Crystal; Space group; Functional; Remark; Result
Sr₃Li₃Zn₂O₄F₅; P2₁, #4; ML-r2SCAN and HSE06; -; static dielectric constant 11.6
junction between Ga₀.₀₆₂₅In₀.₉₃₇₅P and In₀.₇₅Al₀.₂₅As₀.₁₂₅P₀.₈₇₅ (substrate: InP(110)); -; ML-HSE06 + SOC; this method failed a lab check; valence band lineup (In₀.₉₃₇₅Ga₀.₀₆₂₅P measured from In₀.₇₅Al₀.₂₅As₀.₁₂₅P₀.₈₇₅) 0.02 eV